Q: What does ML-HSE06 on a learned potential's paths give for Mg migration by the interstitial mechanism in CuMg2BS4 in I-4 (charge: 2, path: the easiest)?
A: The migration barrier is 0.6 eV.

Q: What does ML-r2SCAN on a learned potential's paths give for Mo migration by the interstitial mechanism in Mo5As4 in I4/m (path: the easiest)?
A: The migration barrier is 0.7 eV.

Q: What does ML-HSE06 on a learned potential's paths give for vacancy-mediated cesium self-diffusion in CsLaSe2 in R-3m (ion charge: 3, path: the easiest)?
A: The migration barrier is 0.6 eV.

Task: estimate the ML-r2SCAN on a learned potential's paths result for Ge migration by the vacancy mechanism in Ti4Ge3Si in P21/m (path: the easiest).
Answer: migration barrier 0.7 eV

Q: What does ML-r2SCAN on a learned potential's paths give for interstitial fluorine diffusion in Nb3F4 in P63/m (path: the easiest)?
A: The migration barrier is 0.9 eV.

Q: What does ML-r2SCAN on a learned potential's paths give for interstitial gold diffusion in LaAuSc2Te6 in Cmc21 (path: the easiest)?
A: The migration barrier is 0.5 eV.

Task: estimate the ML-r2SCAN on a learned potential's paths result for Ba migration by the vacancy mechanism in Ba2Ta6S15(PoS3)2 in C2/m (charge: 2, path: the easiest).
Answer: migration barrier 1.6 eV

Q: What does ML-r2SCAN on a learned potential's paths give for vacancy-mediated phosphorus self-diffusion in BeP2 in C2/c (ion charge: 3, path: the easiest)?
A: The migration barrier is 1.4 eV.

Task: estimate the ML-HSE06 on a learned potential's paths result for vacancy-mediated oxygen self-diffusion in Mg2V2O7 in P21/c (ion charge: -2, path: the easiest).
Answer: migration barrier 0.7 eV

Task: estimate the ML-r2SCAN on a learned potential's paths result for vacancy-mediated boron self-diffusion in BP in F-43m (ion charge: 3, path: the easiest).
Answer: migration barrier 3.7 eV

Task: estimate the ML-r2SCAN on a learned potential's paths result for vacancy-mediated zirconium self-diffusion in Zr6Ga2B in P-62m (path: the easiest).
Answer: migration barrier 1.1 eV

Q: What does ML-r2SCAN on a learned potential's paths give for vacancy-mediated iron self-diffusion in La3FeAlS7 in P63 (ion charge: 2, path: the easiest)?
A: The migration barrier is 0.7 eV.

Q: What does ML-HSE06 on a learned potential's paths give for vacancy-mediated copper self-diffusion in CuSiO3 in R-3 (ion charge: 2, path: the easiest)?
A: The migration barrier is 1.8 eV.

Task: estimate the ML-r2SCAN+U on a learned potential's paths result for O migration by the vacancy mechanism in Ca2CoSbO6 in C2/m (charge: -2, path: the easiest).
Answer: migration barrier 0.9 eV

Task: estimate the ML-r2SCAN on a learned potential's paths result for vacancy-mediated barium self-diffusion in BaNi2Sb2 in I4/mmm (path: the easiest).
Answer: migration barrier 1.9 eV

Q: What does ML-HSE06 on a learned potential's paths give for Ca migration by the vacancy mechanism in Ca2SnGeO6 in R3 (charge: 3, path: the easiest)?
A: The migration barrier is 1.6 eV.

Q: What does ML-r2SCAN on a learned potential's paths give for vacancy-mediated rhodium self-diffusion in ZnRh in I4/m (path: the easiest)?
A: The migration barrier is 2.1 eV.

Q: What does ML-r2SCAN+rVV10 on a learned potential's paths give for Zn migration by the vacancy mechanism in Mg35Zn8Se7 in R-3m (path: the easiest)?
A: The migration barrier is 1.3 eV.

Task: estimate the ML-HSE06 on a learned potential's paths result for Cu migration by the interstitial mechanism in Sc12NbAl2In2Ga3Cu4 in R3 (charge: 1, path: the easiest).
Answer: migration barrier 0.5 eV

Q: What does ML-r2SCAN+rVV10 on a learned potential's paths give for vacancy-mediated sulfur self-diffusion in Cu2ZnSiTeS3 in Cm (ion charge: -2, path: the easiest)?
A: The migration barrier is 1.0 eV.

Task: estimate the ML-r2SCAN on a learned potential's paths result for interstitial indium diffusion in ordered In0.25Ga0.75P in P-43m (ion charge: 3, path: the easiest).
Answer: migration barrier 0.9 eV

Task: estimate the ML-r2SCAN on a learned potential's paths result for interstitial bismuth diffusion in Bi3Sc5O12 in Ia-3d (ion charge: 3, path: the easiest).
Answer: migration barrier 1.0 eV

Task: estimate the ML-HSE06 on a learned potential's paths result for vacancy-mediated carbon self-diffusion in C26H22N6 in P-1 (ion charge: 3, path: the easiest).
Answer: migration barrier 1.0 eV

Task: estimate the ML-r2SCAN on a learned potential's paths result for interstitial copper diffusion in ordered CuIn0.5Ga0.5Te2 in I-4 (ion charge: 1, path: the easiest).
Answer: migration barrier 0.2 eV